The following values are all machine-learning estimates of the named functional's results, rather than calculations or measurements. Some random noise has been added.

For the a-Al0.6Si0.4O1.7/Si(001) heterointerface hosting an extra Cu atom between lattice sites (remark: an idealized interface; a learned potential made the glass), the segregation energy expected from estimated r2SCAN meta-GGA is 0.0 eV.
We report the estimated r2SCAN+rVV10 interfacial work of separation (both surfaces relaxed, impurity retained by the one that binds it more strongly) for W(110) on ZrN(001) (rock salt structure) with an amount of N equivalent to 0.92 ML trapped beneath the film (remark: this method has passed no lab check, and failed one on pairs that react) as 3.74 J m-2.
Estimated HSE06 hybrid DFT binding energy (positive if they attract) (between neutral defects) for a Zr substitutional adjacent to a Li substitutional in C (Fd-3m): 6.8 eV.
With exchange and correlation described by estimated r2SCAN meta-GGA, the relaxed work of separation (cost per unit area of detaching the film, with the impurity on the more favourable face) for Os(0001) in contact with MoN(0001) (δ-MoN structure) across an interface containing an amount of S equivalent to 0.62 ML (remark: not checked against measurements) is 1.1 J m-2.
Checked the estimated HSE06 hybrid DFT binding energy of the complex (> 0 is attractive) for neutral pair from neutral constituents for the H_i–N_i pair in monoclinic hafnia (P21/c) and got 4.1 eV.
When Ge on the Si sublattice at the LaIr2/Si(110) interface (remark: an idealized interface) is treated with estimated r2SCAN meta-GGA, the interfacial segregation energy (energy at the preferred interface site, taking the semiconductor interior as zero) is about -0.4 eV.
For W on Ge's site next to interstitial Na in diamond-cubic Ge (Fd-3m), we find the estimated HSE06 hybrid DFT binding energy Eb for neutral pair from neutral constituents (positive = bound) to be 1.1 eV.
Turning to Sc on B's site next to interstitial S in h-BN (P63/mmc), the estimated HSE06 hybrid DFT pair binding energy (isolated defects minus complex) for neutral defects amounts to 1.5 eV.
For the pairing energy (neutral defects, positive if bound) of the Br-C pair (Br_P–C_P) in zinc-blende GaP (F-43m), estimated HSE06 hybrid DFT yields 1.97 eV.
Note on Ge on Ca's site next to interstitial Nb in CaF2 (Fm-3m): binding energy (positive if they attract) (between neutral defects) with estimated HSE06 hybrid DFT is about 2.0 eV.
Estimated E_b for neutral pair from neutral constituents (positive if bound) for a pair made of a Cd substitutional on Si and a Be substitutional on Si in zinc blende Si0.5Ge0.5 (modeled as an ordered alloy) (estimated HSE06 hybrid DFT): about 0.63 eV.
The estimated HSE06 hybrid DFT result for the binding energy (positive if they attract) (between neutral defects) of Te on Si's site next to interstitial O in diamond cubic Si (Fd-3m) is 0.7 eV.
For the hydrogen-silver pair (H_O–Ag_i) in bixbyite indium oxide (Ia-3), the estimated HSE06 hybrid DFT binding energy (positive if they attract) (between neutral defects) is 1.1 eV.
If estimated HSE06 hybrid DFT is used for vanadium on Ge's site next to interstitial vanadium in diamond-cubic Ge (Fd-3m), the resulting binding energy E<sub>b</sub> (neutral pair from neutral constituents, energy released on pairing) is 2.19 eV.
Within the estimated r2SCAN meta-GGA approximation, the segregation energy per dopant atom for an interface between La (fcc) and Si(001) containing interstitial W (remark: an idealized interface) takes the value -2.1 eV.
The predicted binding energy of the complex (energy released on pairing) for neutral defects for a vacancy of Ga next to Cu on Ga's site in zinc-blende GaAs (F-43m), using estimated HSE06 hybrid DFT, is 0.3 eV.
